Estimates for ideal, clean interfaces

{"compound": "film of Fm3̄m HoTe(100) on Pm3̄m Ti₃AlN(100)", "method": "estimated r2SCAN+rVV10", "work of interfacial separation [J m⁻²]": 2.1}
{"compound": "Pbam Ru5Si3(110) on P4/mmm CoPt(100)", "method": "estimated r2SCAN+rVV10", "work of interfacial separation [J m⁻²]": 4.28}
{"compound": "film of Pd(111) on YSi(111) (CrB structure)", "method": "estimated r2SCAN+rVV10", "remark": "this method has passed no lab check, and failed one on pairs that react", "work of separation (WoS) [J m⁻²]": 3.7}
{"compound": "film of Pnma Sr₂Si(100) on Fm3̄m TbN(100)", "method": "estimated r2SCAN+rVV10", "work of interfacial separation [J m⁻²]": 0.76}
{"compound": "Pmc21 ScAlN2(010) [wurtzite (10-10)] on P-3m1 SrZn2As2(10-11)", "method": "estimated r2SCAN+rVV10", "work of interfacial separation [J m⁻²]": 1.38}
{"compound": "film of R3̄m PtTe(0001) on C2/m Ca₃V₂O₈(100)", "method": "estimated r2SCAN+rVV10", "remark": "this method failed a lab check: work of separation", "work of interfacial separation [J m⁻²]": 0.4}
{"compound": "film of P6̄2m TaN(101̄0) on R3̄m MgCN₂(112̄0)", "method": "estimated r2SCAN+rVV10", "remark": "this method failed a lab check: work of separation", "work of interfacial separation [J m⁻²]": 2.47}
{"compound": "film of P6₃/mmc Pm(0001) on P4₂/mnm Ti₂N(111)", "method": "estimated r2SCAN+rVV10", "work of interfacial separation [J m⁻²]": 2.8}
{"compound": "film of Pm3̄m LuPd(110) on Fd3̄m C(110)", "method": "estimated r2SCAN+rVV10", "remark": "this method failed a lab check: work of separation", "work of interfacial separation [J m⁻²]": 3.7}
{"compound": "film of Cmc2₁ MoP₂(010) on Pnnm CuSe₂(010)", "method": "estimated r2SCAN+rVV10", "work of interfacial separation [J m⁻²]": 1.03}
{"compound": "film of Pm3̄m CuAu₃(111) on Im3̄m Li(111)", "method": "estimated r2SCAN+rVV10", "work of interfacial separation [J m⁻²]": 2.37}
{"compound": "film of P6₃/mmc Ru(101̄0) on Pnma Ru₄Si₃(010)", "method": "estimated r2SCAN+rVV10", "work of interfacial separation [J m⁻²]": 4.81}
{"compound": "film of P6/mmm BaAg₅(101̄0) on Fm3̄m LaSe(100)", "method": "estimated r2SCAN+rVV10", "work of interfacial separation [J m⁻²]": 1.06}
{"compound": "film of Pm3̄m SrTl(100) on Pm3̄m MgAu(111)", "method": "estimated r2SCAN+rVV10", "work of interfacial separation [J m⁻²]": 1.88}
{"compound": "film of I4/mmm Pr₂O₂Te(101) on Pnma Ca₂Ge(001)", "method": "estimated r2SCAN+rVV10", "work of interfacial separation [J m⁻²]": 0.91}
{"compound": "film of Pm3̄m Sc₃InN(110) on Pm3̄m TmAu(110)", "method": "estimated r2SCAN+rVV10", "work of interfacial separation [J m⁻²]": 2.12}
{"compound": "film of I4/mcm Fe₂B(001) on Fm3̄m YH₂(110)", "method": "estimated r2SCAN+rVV10", "work of interfacial separation [J m⁻²]": 2.57}
{"compound": "film of P3̄m1 Ni₂In₃(011̄1) on P6₃mc GaN(101̄0)", "method": "estimated r2SCAN+rVV10", "remark": "this method failed a lab check: work of separation", "work of interfacial separation [J m⁻²]": 1.54}
{"compound": "film of P2₁/m NbSe₃(101̄) on Pnma ZrGe(001)", "method": "estimated r2SCAN+rVV10", "work of interfacial separation [J m⁻²]": 0.83}
{"compound": "film of Pnma NiSi(111) on P6₃/mmc Hf₃Al₃C₅(0001)", "method": "estimated r2SCAN+rVV10", "work of interfacial separation [J m⁻²]": 3.63}
{"compound": "P4/mmm TiAl(101) on Fm-3m Au(110)", "method": "estimated r2SCAN+rVV10", "work of interfacial separation [J m⁻²]": 3.17}
{"compound": "film of Fm3̄m YP(100) on I4/mcm TiSb₂(110)", "method": "estimated r2SCAN+rVV10", "work of interfacial separation [J m⁻²]": 1.02}
{"compound": "film of P6₃22 Ni₃N(112̄1) on P6₃mc PbI₂(0001)", "method": "estimated r2SCAN+rVV10", "remark": "this method failed a lab check: work of separation", "work of interfacial separation [J m⁻²]": 0.68}
{"compound": "film of Al(111) on NaTaO₃(120) (orthorhombic perovskite structure)", "method": "estimated r2SCAN+rVV10", "remark": "this method failed a lab check: a work of adhesion's change between two substrates", "work of separation (WoS) [J m⁻²]": 0.91}
{"compound": "film of I4/mmm Pt₂Si(112) on R3m MoS₂(0001)", "method": "estimated r2SCAN+rVV10", "remark": "this method failed a lab check: work of separation", "work of interfacial separation [J m⁻²]": 0.68}
{"compound": "film of Cmc2₁ SrBi₂Ta₂O₉(100) on I4₁/a SrWO₄(001)", "method": "estimated r2SCAN+rVV10", "work of interfacial separation [J m⁻²]": 1.18}
{"compound": "film of Ba(110) on IrO₂(110) (rutile structure)", "method": "estimated r2SCAN+rVV10", "remark": "this method has passed no lab check, and failed one on pairs that react", "work of separation (WoS) [J m⁻²]": 3.47}
{"compound": "film of Fm3̄m YH₂(111) on R3̄m LaCuO₂(011̄2)", "method": "estimated r2SCAN+rVV10", "remark": "this method failed a lab check: work of separation", "work of interfacial separation [J m⁻²]": 1.28}
{"compound": "film of I4/mcm Fe₂B(001) on Pm3̄m ThRh₃(100)", "method": "estimated r2SCAN+rVV10", "work of interfacial separation [J m⁻²]": 5.12}
{"compound": "film of Im3̄m Na(110) on I4̄2m Zr₃GeO₈(001)", "method": "estimated r2SCAN+rVV10", "remark": "this method failed a lab check: work of separation", "work of interfacial separation [J m⁻²]": 1.64}
{"compound": "Pnma Ni2Si(001) on Pm-3m RuAl(110)", "method": "estimated r2SCAN+rVV10", "work of interfacial separation [J m⁻²]": 3.95}
{"compound": "film of I4/mmm WSi₂(001) on I4̄2m Ag₂BaGeS₄(001)", "method": "estimated r2SCAN+rVV10", "remark": "this method failed a lab check: work of separation", "work of interfacial separation [J m⁻²]": 1.11}